These calculated values have been blurred a little, so none is exact

YOF (yttrium oxide fluoride) (#166), interstitial Ti (Ti<sub>i</sub>) diffusion, rhombohedral, +4 charge state by approximate DFT (r2SCAN) (remark: r2SCAN's barrier changed by +0.55 eV from the smaller supercell to the larger, so it may not be converged in the cell's size; In r2SCAN a form with the displaced host atom further from the guest, or the host further rearranged, lies up to 0.8 eV below the lowest compact form; In r2SCAN the search met a form with two or more host atoms on other elements' sites, 3.5 eV under the path's top; The r2SCAN search in 96 sites also met a path whose top is at only about 2.0 eV) => migration barrier within the (0 0 1) plane 2.85 eV
ZnSe (zinc(II) selenide) (#216), interstitial Mn (Mn<sub>i</sub>) diffusion, zinc-blende, +2 charge state, unpaired electrons: 5 by approximate DFT (r2SCAN) => energy barrier for three-dimensional migration 0.66 eV
BN (boron nitride) (#194), interstitial Si (Si<sub>i</sub>) diffusion, hexagonal, +2 charge state by approximate DFT (r2SCAN) => migration barrier within the (0 0 1) plane 0.35 eV
Ag (Fm-3m), Zn migration by the vacancy mechanism, fcc, on Ag's site, paired with a vacancy of Ag by approximate DFT (r2SCAN) => energy barrier for three-dimensional migration 0.24 eV
TiO2 (I41/amd), Al migration by the vacancy mechanism, anatase, on Ti's site, paired with a vacancy of Ti, charge -5 by approximate hybrid DFT (HSE06) (remark: The guest and the vacancy have formal charges of one sign, so they may repel, and be kept together only by the definition) => migration barrier within the (1 0 -1) plane 2.64 eV
ZnO (P63mc), F migration by the vacancy mechanism, wurtzite, on O's site, paired with a vacancy of O, charge +1 by approximate DFT (r2SCAN) => migration barrier within the (0 0 1) plane 2.35 eV
GeO<sub>2</sub> (germanium oxide) (#136), interstitial vanadium diffusion, rutile, +2 charge state, unpaired electrons: 3 by approximate hybrid DFT (HSE06) => migration barrier along [0 0 1] 1.17 eV
ZnTe (zinc telluride) (#216), interstitial Ta (Ta<sub>i</sub>) diffusion, zinc-blende, +1 charge state, unpaired electrons: 2 by approximate hybrid DFT (HSE06) (remark: The search reached its limit of time before it had tried every likely hop, so a lower path is likelier than usual) => energy barrier for three-dimensional migration 1.52 eV
SrTiO3 (I4/mcm), F migration by the interstitial mechanism, tetragonal, charge -1 by approximate hybrid DFT (HSE06) => migration barrier within the (1 1 0) plane 0.74 eV
ZnS (zinc(II) sulfide) (#216), interstitial Be (Be<sub>i</sub>) diffusion, zinc-blende, +2 charge state by approximate DFT (r2SCAN) => energy barrier for three-dimensional migration 1.23 eV
Ga<sub>2</sub>O<sub>3</sub> (gallia) (#12), interstitial In (In<sub>i</sub>) diffusion, β-phase, +3 charge state by approximate DFT (r2SCAN) (remark: In r2SCAN a form with the displaced host atom further from the guest, or the host further rearranged, lies up to 0.2 eV below the lowest compact form) => migration barrier along [0 1 0] 0.89 eV
GaP (gallium(III) phosphide) (#216), migration of the Ti<sub>Ga</sub>–V<sub>Ga</sub> pair, zinc-blende, -2 charge state by approximate DFT (r2SCAN) => energy barrier for three-dimensional migration 1.71 eV
CdTe (cadmium(II) telluride) (#216), interstitial Zr (Zr<sub>i</sub>) diffusion, zinc-blende, +2 charge state, unpaired electrons: 2 by approximate DFT (r2SCAN) (remark: The search reached its limit of time before it had tried every likely hop, so a lower path is likelier than usual; If the spin changes on the way, to 0 unpaired electrons, the barrier in r2SCAN could be as low as 0.86 eV) => energy barrier for three-dimensional migration 1.86 eV
SiC (P63mc), Ga migration by the vacancy mechanism, 4H, on Si's site, paired with a vacancy of Si, charge -1, unpaired electrons: 2 by approximate DFT (r2SCAN) => migration barrier within the (0 0 1) plane 4.87 eV
SnO<sub>2</sub> (stannic oxide) (#136), interstitial As (As<sub>i</sub>) diffusion, rutile, +5 charge state by approximate hybrid DFT (HSE06) => migration barrier along [0 0 1] 1.21 eV
Al<sub>2</sub>O<sub>3</sub> (aluminium oxide) (#12), interstitial H (H<sub>i</sub>) diffusion, θ-phase, -1 charge state by approximate hybrid DFT (HSE06) => migration barrier along [0 1 0] 1.25 eV
ordered Si<sub>0.5</sub>Ge<sub>0.5</sub> (#216), interstitial Sb (Sb<sub>i</sub>) diffusion, ordered zinc-blende, -1 charge state by approximate hybrid DFT (HSE06) => migration barrier within the (1 -1 -1) plane 1.07 eV
ZrSiO<sub>4</sub> (zirconium orthosilicate) (#141), interstitial P (P<sub>i</sub>) diffusion, zircon-type, +5 charge state by approximate DFT (r2SCAN) (remark: r2SCAN's barrier changed by -0.30 eV from the smaller supercell to the larger, so it may not be converged in the cell's size; In r2SCAN a form with the displaced host atom further from the guest, or the host further rearranged, lies up to 0.6 eV below the lowest compact form) => migration barrier along [0 0 1] 1.54 eV
MoS2 (P63/mmc), Zn migration by the interstitial mechanism, bulk 2H, charge +2 by approximate hybrid DFT (HSE06) => migration barrier within the (0 0 1) plane 0.05 eV
Si<sub>2</sub>N<sub>2</sub>O (disilicon dinitride oxide) (#36), interstitial H (H<sub>i</sub>) diffusion, orthorhombic, -1 charge state by approximate DFT (r2SCAN) => migration barrier along [0 1 0] 0.55 eV
Cu<sub>2</sub>O (dicopper oxide) (#224), interstitial Au (Au<sub>i</sub>) diffusion, cuprite, +1 charge state by approximate DFT (r2SCAN) (remark: The lowest form's or the saddle's largest moves, in the smaller cell and then in HSE06, add up to over 0.8 Å, so HSE06's value is less sure) => energy barrier for three-dimensional migration 0.45 eV
BAs (boron monoarsenide) (#216), interstitial Sn (Sn<sub>i</sub>) diffusion, zinc-blende, neutral by approximate DFT (r2SCAN) => energy barrier for three-dimensional migration 2.54 eV
MgO (magnesia) (#225), interstitial Zn (Zn<sub>i</sub>) diffusion, rock-salt, +2 charge state by approximate DFT (r2SCAN) => energy barrier for three-dimensional migration 1.43 eV
Co (cobalt metal) (#194), migration of the Mn<sub>Co</sub>–V<sub>Co</sub> pair, hcp by approximate DFT (r2SCAN) => energy barrier for three-dimensional migration 0.53 eV